{"formula": "Mg2Rh3Al5", "sg": "C2/c", "xc": "ML-r²SCAN", "bulk modulus [GPa]": 128}